Estimates, from a fitted model

For each compound: ML-estimated electron affinity [eV]; ML-estimated thermal conductivity [W/(m K)]; ML-estimated band gap [electron volts]; ML-estimated ε_0; ML-estimated volume per atom [Å³ per atom]
La4SnO7: 1.21, 1.72, 3.54, 24, 16.98
CsLaZnSe3: 1.39, 0.80, 2.82, 11, 32.0
InSnAsH6O3: 2.98, 1.87, 2.75, 10, 12.88
Rb3Sb4As3: 2.48, 0.74, 0.93, 11, 37.4
CH6NSnI0.3O2.7: 2.60, 1.15, 3.51, 7.6, 11.18
Cd0.94Fe0.06S: 4.98, 4.82, 2.45, 10, 24.3
Rb0.08K0.92Au: 2.03, 2.01, 1.68, 10, 31.1
AgCe0.7Ga0.3Se2: 4.25, 0.55, 1.47, 16, 24.6
SnRb2GeO4: 1.20, 1.28, 3.54, 9, 19.32
K2LiAg3C6N6: 2.65, 1.28, 3.92, 5.0, 20.3
Zr0.99Hf0.01SSe: 5.15, 6.1, 1.37, 33, 23.8
GeH5CI3N2: 3.87, 1.37, 1.81, 5.7, 20.0
CaMn4Si2S9: 3.45, 1.51, 2.59, 12, 20.3
CH6NGeI3 [Pm-3m, No. 221]: 3.87, 1.12, 1.44, 6.7, 19.02
Zn0.92Sn1.08N2: 4.70, 29.8, 1.33, 12, 13.54
Zn1.61Sn0.39N2: 4.01, 14.6, 1.51, 13, 11.99